Calculated results with some random noise added

Task: estimate the approximate HSE06 result for the Ga_Hf-La_Hf complex in Hf0.5Zr0.5O2 in hafnia's polar orthorhombic form, with Hf and Zr in alternate (001) planes.
Answer: binding energy evaluated at mid-gap -0.12 eV

Q: What does approximate HSE06 give for the Si_Ga-Sn_Ga complex in beta-Ga2O3 (remark: at or just beyond a band edge in HSE06)?
A: The +2/0 charge-state transition energy above the VBM is 4.44 eV.

Task: estimate the approximate r2SCAN result for vacancy-mediated F_O (V_O partner) carrying total charge +3 in HfSiO4 (space group I41/amd) (zircon-type) (remark: The guest and the vacancy have formal charges of one sign, so they may repel, and be kept together only by the definition; The r2SCAN search in 324 sites also met a path whose top is at only about 1.7 eV).
Answer: hopping barrier for long-range diffusion (in all three dimensions) 2.55 eV

Task: estimate the approximate r2SCAN result for Ag_Mo + V_Mo complex in bcc Mo.
Answer: activation energy for migration (in all three dimensions) 1.16 eV